Surrogate-model predictions

Crystal; Space group; System; Theory; Migration barrier [eV]
diamond-cubic germanium; -; migration of the Sn(Ge)–V(Ge) pair, +2 charge state; estimated r²SCAN; 1.39
monoclinic hafnium(IV) oxide; -; N(i) diffusion, +3 charge state; ML-r²SCAN; 1.84
SiC; F-43m; Mo migration by the interstitial mechanism, 3C, charge +4; surrogate r²SCAN; 3.08
tetragonal zirconium(IV) oxide; -; Re(i) diffusion, +2 charge state; ML-estimated r²SCAN; 1.99
TaN; P-6m2; La migration by the vacancy mechanism, WC-type, on N's site, paired with a vacancy of N; ML-r²SCAN; 4.82
wurtzite zinc monoxide; -; P(i) diffusion, -1 charge state; ML-predicted HSE06; 1.2
zinc-blende boron monoarsenide; -; Zr(i) diffusion, +2 charge state; estimated r²SCAN; 2.44
α-quartz silicon(IV) oxide; -; Nb(i) diffusion, +5 charge state; surrogate HSE06; 1.17
zinc-blende ZnTe; -; interstitial vanadium diffusion, +2 charge state; estimated r²SCAN; 1.25
WSe2; P63/mmc; Hf migration by the interstitial mechanism, bulk 2H, charge +2; ML-r²SCAN; 1.74
zinc-blende gallium monoarsenide; -; Sr(i) diffusion, +2 charge state; ML-predicted r²SCAN; 1.47
GeO2; P42/mnm; Ga migration by the interstitial mechanism, rutile, charge +1; ML-estimated r²SCAN; 0.55
zinc-blende aluminium arsenide; -; migration of the Ga(Al)–V(Al) pair, -3 charge state; ML-predicted r²SCAN; 1.95
zinc-blende ZnS; -; F(i) diffusion, -1 charge state; ML-predicted r²SCAN; 1.2
zinc-blende boron nitride; -; Ge(i) diffusion, +2 charge state; estimated r²SCAN; 2.58
C; Fd-3m; W migration by the vacancy mechanism, diamond-cubic, on C's site, paired with a vacancy of C, charge +1; ML-estimated r²SCAN; 8.99
Si2N2O; Cmc21; Ru migration by the interstitial mechanism, orthorhombic, charge 0; ML-predicted HSE06; 0.79
zinc-blende indium monophosphide; -; Nb(i) diffusion, +5 charge state; ML-estimated r²SCAN; 2.54
diamond-cubic elemental silicon; -; Zn(i) diffusion, +1 charge state; ML-r²SCAN; 0.44
Y3Al5O12; Ia-3d; Sb migration by the interstitial mechanism, garnet, charge +3; ML-predicted HSE06; 1.37
SnO2; P42/mnm; Re migration by the interstitial mechanism, rutile, charge +3; ML-r²SCAN; 1.42
rutile titanium(IV) oxide; -; Al(i) diffusion, +1 charge state; surrogate r²SCAN; 1.22
bixbyite scandium sesquioxide; -; interstitial vanadium diffusion, +1 charge state; ML-r²SCAN; 1.68
GaP; F-43m; Zr migration by the vacancy mechanism, zinc-blende, on Ga's site, paired with a vacancy of Ga, charge -2; surrogate r²SCAN; 2.15
rhombohedral yttrium oxide fluoride; -; Cr(i) diffusion, +3 charge state; ML-estimated r²SCAN; 2.09
θ-aluminum(III) oxide; -; Te(i) diffusion, neutral; ML-estimated r²SCAN; 0.35
rhombohedral lanthanum aluminium oxide; -; Nb(i) diffusion, +2 charge state; ML-estimated r²SCAN; 1.85
rhombohedral lithium metatantalate; -; Bi(i) diffusion, +1 charge state; ML-estimated HSE06; 1.29
bixbyite yttrium sesquioxide; -; Au(i) diffusion, +3 charge state; estimated HSE06; 1.59
bulk 2H-moly disulfide; -; Ru(i) diffusion, neutral; ML-HSE06; 1.35
fluorite-type calcium difluoride; -; migration of the Se(F)–V(F) pair, -2 charge state; estimated r²SCAN; 2.96
hexagonal lanthanum sesquioxide; -; Br(i) diffusion, +3 charge state; surrogate HSE06; 1.54